A fitted model's guesses for materials that may not exist:

ZnSc2S4 thiospinel, Li-for-Zn substitution; ML-DD-RSH-CAM (remark: further charges may be stable); transition level above valence band (0/-1): 0.08 eV
AgLuTe2 in I-42d, Te-on-Lu antisite defect; ML-r2SCAN+rVV10 with HSE06 band edges (remark: further charges may be stable); transition level above valence band (0/-1): 0.79 eV